According to ML-DFT (r2SCAN), Pd₂GeAs (Pmn2₁) has a shear modulus of 39.2 GPa. At the ML-hybrid DFT (HSE06) level, a (221)-oriented surface of C₁₂H₈F₆O₃ (P1̄) (from the bulk band edges) shows an ionization energy of 6.72 eV. According to ML-DFT (r2SCAN), Li₂AlBS₄ (I4̄) has a mean linear CTE at 300 K of 9.4 ×10⁻⁶ K⁻¹. According to an ML model of a learned potential, amorphous SiO₁.₄₀₅N₀.₃₉₆ has a mass density (ρ) of 2.45 g cm⁻³. At the ML-DFT (r2SCAN) level, Lu₄AlB₂Sb (P3) shows a shear modulus of 52 GPa. According to ML-DFT (r2SCAN), BiPdRuO₆ (Cmc2₁) (remark: without LO-TO splitting) has a highest optical phonon frequency at Γ of 694 1/cm. According to ML-DFT (r2SCAN), YTiNi₈Ag₂ (P6/mmm) has a predicted band gap of 0.00 eV. At the ML-DFT (r2SCAN) level, Er₂FeGe₂ (C2/m) shows a shear modulus of 62 GPa.